Estimates, from a fitted model

For each compound: ML-estimated elastic stiffness constant C12 [GPa]; ML-estimated Debye characteristic temperature [kelvins]
Mn₁.₆₉Fe₀.₃₁ 72, 418
LiNi₂C₂O 80, 419
CrCoPt 143, 382
CaAl₃ 29.8, 462
NaTlSb₂O₆ 60, 356
Ho₂Ti₂S₇ 49.2, 323
Hf₃Fe₃PCl₂₁ 10.5, 177
Pd₀.₉₆Cu₀.₀₄O 115, 319
CuClF 27.4, 241
CaTl8Hg2I12Br2 11.6, 99.4
Ca₅Bi₃ClO₁₂ 31.7, 306
Ti₀.₃₈Cr₂.₆₂ 133, 567
Ti₁.₅₁Ni₀.₄₉ 93, 371
Ta₀.₈₈Al₀.₁₂Ga₀.₆₈Co₆.₃₂ (Pm3̄m) 176, 397
Ba₃Pt₂O₇ 71, 278
Cs₃RhCl₆ 9.0, 142
Ag0.99Au0.01 92, 224
Ir₀.₂₁Ru₀.₇₉ 194, 496
Ni₀.₉₆Rh₁.₀₄P 178, 397
Rb3Cd3BSb3As 17.7, 148
Pr2Sb3Bi2 52, 176
YbSc3Co2 46.9, 224
F₂ 3.57, 157
Rh₃Si 193, 368